TaGe2(0001) [P6222] covered by KMgH3(110) [Pm-3m], fit 4 by ML-r2SCAN+rVV10 (remark: this method failed a lab check) => work of separation 1.6 J/m²
KLuS2(0001) [R-3m] covered by PrCd(100) [Pm-3m] by ML-r2SCAN+rVV10 (remark: this method failed a lab check) => work of separation 0.3 J/m²
Y6WO12(01-12) [R-3] covered by BP(110) [F-43m] by ML-r2SCAN+rVV10 (remark: this method failed a lab check) => work of separation 1.3 J/m²
Ba2NF(10-14) [R-3m] covered by CaF2(110) [Fm-3m] by ML-r2SCAN+rVV10 (remark: this method failed a lab check) => work of separation 1.0 J/m²
ZrCoBi(110) [F-43m] covered by YB4(001) [P4/mbm] by ML-r2SCAN+rVV10 (remark: this method failed a lab check) => work of separation 2.9 J/m²
MgB7(011) [Imma] covered by PrN(100) [Fm-3m] by ML-r2SCAN+rVV10 (remark: this method failed a lab check) => work of separation 1.9 J/m²
LiCl(100) [Fm-3m] covered by RuP2(101) [Pnnm], fit 2 by ML-r2SCAN+rVV10 (remark: this method failed a lab check) => work of separation 0.4 J/m²
Rb2PdC2(10-10) [P-3m1] covered by Na2O(111) [Fm-3m] by ML-r2SCAN+rVV10 (remark: this method failed a lab check) => work of separation 0.3 J/m²
CaCrO4(100) [I41/amd] covered by Co2MnSn(110) [Fm-3m] by ML-r2SCAN+rVV10 (remark: this method failed a lab check) => work of separation 1.0 J/m²
Pm-3m MgAu(100) on R-3m Ba3V2O8(01-12), fit 2 by ML-r2SCAN+rVV10 (remark: this method failed a lab check) => work of separation 0.9 J/m²
R-3m Sr2NBr(10-14) on Pa-3 SrN2O6(100) by ML-r2SCAN+rVV10 (remark: this method failed a lab check) => work of separation 0.5 J/m²
I4/mcm W5Si3(110) on P63/mmc Hf2S(10-12) by ML-r2SCAN+rVV10 (remark: this method failed a lab check) => work of separation 4.1 J/m²
GdAlO3(001) [Pnma] covered by CoGa(110) [Pm-3m], fit 3 by ML-r2SCAN+rVV10 (remark: this method failed a lab check) => work of separation 1.3 J/m²
Fm-3m PbS(111) on P63/mmc WS2(0001) by ML-r2SCAN+rVV10 (remark: this method failed a lab check) => work of separation 0.2 J/m²
WSe2(0001) [P63/mmc] covered by HfTe3(001) [P21/m] by ML-r2SCAN+rVV10 (remark: this method failed a lab check) => work of separation 0.3 J/m²
La2O3(0001) [P-3m1] covered by Hf2Si(001) [I4/mcm] by ML-r2SCAN+rVV10 (remark: this method failed a lab check) => work of separation 2.0 J/m²